Approximate values from a learned model for known or invented materials (not simulated directly):

SrPtF₆ (space group R-3m)
functional: ML-HSE06 hybrid DFT
electronic part of the relative permittivity (εel): 2.61

PdPt₇O₁₆ (space group R-3m)
functional: ML-HSE06+D3
electronic part of the relative permittivity (εel): 7.01

Gd₁₂GaFe₃O₂₄ (space group Pc)
functional: ML-HSE06, on the structure from r²SCAN+rVV10
electronic part of the relative permittivity (εel): 4.09

Ba₂AlFeO₅ (space group Cmc2₁)
functional: ML-HSE06 hybrid DFT
electronic part of the relative permittivity (εel): 3.65

CaTe₂S (space group P-42₁m)
functional: ML-r2SCAN meta-GGA
electronic contribution to the dielectric constant from r2SCAN: 12.1

LiYCr2O8 (space group I-4m2)
functional: ML-HSE06, on the structure from r²SCAN
high-frequency dielectric constant (HSE06): 3.66

Ni3Se4O10Cl2 (space group C2/m)
functional: ML-r²SCAN+U and HSE06
electronic part of the relative permittivity (εel): 3.52

Y₄Fe₄O₁₁ (space group Pm)
functional: ML-HSE06 hybrid DFT
electronic part of the relative permittivity (εel): 5.36

MgMnSiO₄ olivine
functional: ML-r²SCAN+U and HSE06
electronic part of the relative permittivity (εel): 2.93

ordered Cs₀.₇₅K₀.₂₅S (space group Immm)
functional: ML-r2SCAN meta-GGA
electronic part of the relative permittivity (εel): 3.15

BaO (space group P1)
functional: ML-HSE06 hybrid DFT
electronic part of the relative permittivity (εel): 3.71

Cs₂WO(O₂)F₄ (space group Cmc2₁)
functional: ML-HSE06 hybrid DFT
electronic part of the relative permittivity (εel): 2.32

BaNdGa₂O₅ (space group Pmma)
functional: ML-r²SCAN+U and PBEsol+U
electronic part of the relative permittivity (εel): 5.04

Sr₂FeTeS₅ (space group Pnma)
functional: ML-r²SCAN+rVV10 and PBEsol+U
electronic part of the relative permittivity (εel): 8.3

Fr₂TcF₆ (space group P-3m1)
functional: ML-r²SCAN and HSE06
electronic part of the relative permittivity (εel): 2.41

Ba3CaS4 (space group Cmmm)
functional: ML-r²SCAN and r²SCAN+rVV10
electronic part of the relative permittivity (εel): 4.51

Y₃Cu₃O₈ (space group P2₁)
functional: ML-r2SCAN meta-GGA
electronic part of the relative permittivity (εel): 8.0

LiBa₃TaO₆ (space group R-3c)
functional: ML-r²SCAN and PBEsol+U
electronic part of the relative permittivity (εel): 4.17

Li2La2Np2U2CdO16 (space group R3)
functional: ML-r2SCAN meta-GGA
electronic contribution to the dielectric constant from r2SCAN: 5.13

ordered Cs₀.₅K₀.₅FeSe₂ (space group P-1)
functional: ML-r²SCAN+rVV10 and HSE06
electronic part of the relative permittivity (εel): 5.23

PtGa2O5 (space group Cmcm)
functional: ML-HSE06, on the structure from r²SCANh
high-frequency dielectric constant (HSE06): 4.63

Al₄SnO₈ (space group C2/m)
functional: ML-HSE06 hybrid DFT
electronic part of the relative permittivity (εel): 2.96

Sr₂InAlO₅ (space group Cm)
functional: ML-HSE06, on the structure from r²SCAN
high-frequency dielectric constant (HSE06): 3.33

AcInS₃ (space group R3m)
functional: ML-r²SCAN and r²SCAN+rVV10
electronic part of the relative permittivity (εel): 6.53

ordered CdSe₀.₅S₀.₅ (space group P-1)
functional: ML-HSE06 hybrid DFT
electronic part of the relative permittivity (εel): 5.61

KYTi₂O₆ (space group C2/c)
functional: ML-HSE06 hybrid DFT
electronic part of the relative permittivity (εel): 3.30

Ba₂LuNpO₆ (space group Fm-3m)
functional: ML-r2SCAN meta-GGA
electronic contribution to the dielectric constant from r2SCAN: 4.45

InAlPuO₆ (space group P1)
functional: ML-r²SCAN and HSE06
electronic part of the relative permittivity (εel): 4.69

Sr7MnSc6F34 (space group C2/m)
functional: ML-r²SCAN+U and HSE06
electronic part of the relative permittivity (εel): 2.23

Na2Zr12O25 (space group P1)
functional: ML-HSE06 hybrid DFT
electronic part of the relative permittivity (εel): 4.03

InSSe (space group P2₁/c)
functional: ML-HSE06, on the structure from r²SCAN+rVV10
high-frequency dielectric constant (HSE06): 7.12

Ba₂La₂MgTi₃O₁₂ (space group R-3m)
functional: ML-r2SCAN meta-GGA
electronic contribution to the dielectric constant from r2SCAN: 5.41